ML-r2SCAN with HSE06 band edges predicts that the point defect N_O in Li4 Nb1 O5 Rb1 (space group P-1, triclinic) (remark: further charges may be stable) has an acceptor ionization energy (0/−1) of 2.0 eV.
ML-r2SCAN+rVV10 with HSE06 band edges gives F on O's site in CsAgO (space group I4/mmm) (remark: further charges may be stable) an acceptor ionization energy (0/−1) of 2.0 eV.
ML-HSE06 gives the point defect Cu_Al in Al4 P5 Tl1 (space group Imm2, orthorhombic) (remark: further charges may be stable) an acceptor ionization energy (0/−1) of 0.4 eV.
ML-HSE06 predicts that the point defect V_Na in Bi1 Na1 O8 Se2 (space group P-1, triclinic) (remark: further charges may be stable) has an acceptor ionization energy (0/−1) of 0.5 eV.
ML-HSE06 predicts that the point defect V_Be in Be4 O5 Sr1 (space group Cmm2, orthorhombic) (remark: further charges may be stable) has an acceptor ionization energy (0/−1) of 1.3 eV.
ML-r2SCAN with HSE06 band edges gives vanadium substituting for zinc in Li3 O6 Sb1 Zn2 (space group C2/m, monoclinic) (remark: further charges may be stable) an acceptor ionization energy (0/−1) of 4.4 eV.
ML-r2SCAN with HSE06 band edges predicts that Cl vacancy in SmOCl (space group R-3m) (remark: further charges may be stable; 4f levels left out) has an acceptor ionization energy (0/−1) of 5.2 eV.
ML-HSE06 gives the point defect Al_Cu in copper aluminium disulphide (space group P63/mmc, hexagonal) (remark: further charges may be stable) an acceptor ionization energy (0/−1) of 2.3 eV.
ML-HSE06 predicts that Li on Ca's site in Ca2ZrTiSi2O10 (space group P-1) (remark: further charges may be stable) has an acceptor ionization energy (0/−1) of 1.1 eV.
ML-r2SCAN with HSE06 band edges predicts that Li on Sr's site in Ba3Sr4O7 (space group R-3m) (remark: further charges may be stable) has an acceptor ionization energy (0/−1) of 0.8 eV.
ML-r2SCAN+rVV10 with HSE06 band edges predicts that the point defect Sb_Sn in Ac2 Cl2 Sn1 (space group P-3m1, trigonal) (remark: further charges may be stable) has an acceptor ionization energy (0/−1) of 1.0 eV.
ML-HSE06 gives Mg on La's site in SrLaCuGeSe3S (space group P-1) (remark: further charges may be stable) an acceptor ionization energy (0/−1) of 0.2 eV.